ML estimates for possibly hypothetical materials (not calculations):

Within ML-r2SCAN meta-GGA, V2Fe2SiNi15 (P2/c, #13) is found to have a shear modulus of 102 GPa.
Fe6IrGe(112) surface (P4/mmm, #123) was studied in ML-r2SCAN meta-GGA, where its surface energy equals 2.05 J/m2.
Within ML-HSE06 hybrid DFT, Ba2Sr4Cr6Ni3O21 (C2/m, #12) is found to have an electronic permittivity of 5.47.
VPd2 on SiGe(001) was studied in ML-r2SCAN with HSE06 band edges (remark: this method failed a lab check), where its electron barrier equals 0.75 eV.
Within ML-r2SCAN+rVV10, Si3As2Se3(01-18) surface (R-3m, #166) is found to have a surface energy of 0.37 J/m2.
Within ML-r2SCAN meta-GGA, LiBaLaWO6 (R3, #146) is found to have a hole mass of 3.8 m_e.
Within ML-HSE06 hybrid DFT, SrYNi2PN (I-43m, #217) is found to have an estimated band gap of 0.00 eV.
amorphous Al65Ta35 was studied in ML-r2SCAN meta-GGA (remark: a learned potential made the glass), where its formation energy equals -0.08 eV/atom.
Os3Ga2As5(100) surface (I-43m, #217) was studied in ML-RPBE, where its adsorption energy of O by RPBE equals 0.44 eV.
Within ML-r2SCAN+rVV10, the Mo(110)/MgO(110) interface (remark: this method failed a lab check) is found to have a work of separation of 2.23 J/m².
ZnAuB4C16N16 (C2/m) was studied in ML-r2SCAN+rVV10, where its mean electron effective mass equals 15.1 m_e.
Within ML-HSE06 with spin–orbit coupling, the In0.8125Ga0.1875As0.8125Sb0.1875/In0.6875Al0.125Ga0.1875As0.75Sb0.25 heterojunction (substrate: GaAs0.357Sb0.643(001)) (remark: this method failed a lab check) is found to have an electron barrier from the first layer into the second of 0.21 eV.
Within ML-r2SCAN meta-GGA, BaSrV2O7 (Pbca, #61) is found to have a shear modulus of 25.4 GPa.
Hf5In2C3 (R-3m, #166) was studied in ML-r2SCAN meta-GGA, where its plasma frequency equals 3.87 eV.
Within ML-r2SCAN meta-GGA, the (11-20) surface of Ba2PbHfO6 (R-3) is found to have a surface energy of 1.17 J/m2.
Within an ML model of the study of adsorption in HSE06+D4 (starting from r2SCAN's structures), the (110) surface of MgCa2Al6C6 (P4/mcc) is found to have an adsorption energy of H by HSE06+D4 of -1.13 eV.